Machine-learning estimates, not calculations

F-43m ScNiSb(110) on P42/mnm MgF2(110) by surrogate r2SCAN+rVV10 => work of separation 0.52 J/m²
Fm-3m Rh(111) on Fm-3m NdTe(100) by surrogate r2SCAN+rVV10 => work of separation 2.72 J/m²